Neural-network predictions for real and hypothetical materials (not simulated directly):

| Compound | Symmetry | System | Theory | Remark | E_vac − E_VBM [eV] |
|---|---|---|---|---|---|
| (121)-oriented Ca₃Si₂B₆O₁₆ surface | #2 | from the bulk band edges | ML-r²SCAN | - | 7.21 |
| (100)-oriented MgTi₁₁Sn₁₁HgO₄₀ surface | #16 | from the bulk band edges | ML-r2SCAN+U | - | 5.44 |
| Mg2BeTe3 | Cc | (010) surface, from the bulk band edges | ML-r2SCAN+rVV10 | - | 5.82 |
| (110)-oriented Al₂AsPO₈ surface | #4 | from the bulk band edges | ML-HSE | - | 9.80 |
| (107)-oriented Na₂BiSbSe₄ surface | #119 | from the bulk band edges | ML-HSE | - | 4.61 |
| AlGeS3 | C2/m | (20-1) surface, from the bulk band edges | ML-r2SCAN+rVV10 | - | 6.07 |
| (110)-oriented Ba₂Sr₂BeO₅ surface | #26 | from the bulk band edges | ML-r²SCAN | - | 3.39 |
| (011)-oriented Fr₂KCoF₆ surface | #71 | from the bulk band edges | ML-r2SCAN+U | - | 5.56 |
| copper metavanadate (CuV₂O₆) | #14 | (001)-oriented surface, from the bulk band edges | ML-r²SCAN | - | 7.59 |
| (101̄)-oriented K₄TbScTi₂O₉ surface | #6 | from the bulk band edges | ML-HSE | 4f levels left out | 5.13 |
| (001)-oriented CsCdCuS₂ surface | #67 | from the bulk band edges | ML-HSE | - | 3.42 |
| (0001)-oriented BaTa₂V₂O₁₁ surface | #166 | from the bulk band edges | ML-HSE | - | 6.36 |
| bismuth phosphate (BiPO₄) | #63 | (100)-oriented surface, from the bulk band edges | ML-r²SCAN | - | 7.61 |
| (010)-oriented ordered Bi₂Te₁.₅S₁.₅ surface | #65 | from the bulk band edges | ML-r2SCAN+rVV10 | - | 5.27 |
| (101̄3)-oriented Zr₂(CN₂)N₂ surface | #164 | from the bulk band edges | ML-r²SCAN | - | 5.67 |
| (001)-oriented ordered N₂CsKBF₃ surface | #2 | from the bulk band edges | ML-r2SCAN+rVV10 | - | 4.27 |
| (102)-oriented RbSbClF₃ surface | #121 | from the bulk band edges | ML-r²SCAN | - | 6.46 |
| (0001)-oriented MgPdF₆ surface | #148 | from the bulk band edges | ML-r²SCAN | - | 10.74 |
| ScGa3C3 | P63/mmc | (11-23) surface, from the bulk band edges | ML-HSE | - | 4.11 |
| bismuth chromite (BiCrO₃) | #46 | (010)-oriented surface, from the bulk band edges | ML-HSE | - | 5.95 |
| (010)-oriented Cd₂HgS₃ surface | #44 | from the bulk band edges | ML-r2SCAN+rVV10 | - | 6.18 |
| silver dicyanamide (AgC₂N₃) | #62 | (001)-oriented surface, from the bulk band edges | ML-HSE | - | 7.13 |
| (210)-oriented SnCrO₄ surface | #72 | from the bulk band edges | ML-HSE | - | 7.77 |
| (100)-oriented ordered CsI₀.₈Cl₀.₂ surface | #71 | from the bulk band edges | ML-HSE | - | 5.89 |
| (0001)-oriented Sc₆IrO₁₂ surface | #148 | from the bulk band edges | ML-r²SCAN | - | 6.49 |
| (101)-oriented ZnAl₂GeN₄ surface | #121 | from the bulk band edges | ML-r²SCAN | - | 6.21 |
| holmium tantalate (HoTaO₄) | #15 | (110)-oriented surface, from the bulk band edges | ML-r²SCAN | 4f levels left out | 5.75 |
| RbSbSe2 | P21/c | (100) surface, from the bulk band edges | ML-HSE | - | 4.99 |
| tellurium trioxide (TeO₃) | #14 | (001)-oriented surface, from the bulk band edges | ML-HSE | - | 10.18 |
| (001)-oriented (PH₄)₂NbF₇ surface | #14 | from the bulk band edges | ML-HSE | - | 8.33 |
| Sm3TeSe2F3 | P4/nmm | (001) surface, from the bulk band edges | ML-HSE | 4f levels left out | 6.29 |
| LaBiO2Se | P21/m | (102) surface, from the bulk band edges | ML-HSE | - | 5.32 |